At the ML-DFT-r2SCAN level, Ca3PtSc3Pd2 (space group P-62m) shows a bulk modulus B of 60 GPa.
According to ML-r2SCAN+rVV10, H37C32N4O7 (space group P21/c) has a bulk modulus B of 14.6 GPa.
According to ML-DFT-r2SCAN, La6HfZn8Ru2Rh (space group C2/m) has a bulk modulus B of 67 GPa.
At the ML-r2SCAN+rVV10 level, Th(HAsO4)F2 (space group C2/m) shows a bulk modulus B of 74 GPa.
According to ML-DFT-r2SCAN, HfPt$_2$Zn$_4$ (space group I4/mmm) has a bulk modulus B of 157 GPa.
According to ML-r2SCAN+rVV10, PrMnNi$_4$ (space group P-6m2) has a bulk modulus B of 139 GPa.
According to ML-r2SCAN+rVV10, SrLi$_2$Bi (space group Pmmn) has a bulk modulus B of 25.5 GPa.
At the ML-DFT-r2SCAN level, Ce4Y5Mn3CuRh2 (space group P4/nmm) shows a bulk modulus B of 54 GPa.
At the ML-DFT-PBEsol level, O4Ru7Te6 (space group Im-3m) shows a bulk modulus B of 168 GPa.
At the ML-r2SCAN+rVV10 level, ZrSi$_2$Ni$_4$Te$_9$ (space group P4/mmm) shows a bulk modulus B of 40.3 GPa.
According to ML-DFT-r2SCAN, Ca$_9$Bi$_{15}$Ir$_5$Pt$_6$ (space group I-43m) has a bulk modulus B of 75 GPa.
According to ML-DFT-r2SCAN, Y$_5$Ge$_2$B$_8$ (space group P4/mbm) has a bulk modulus B of 125 GPa.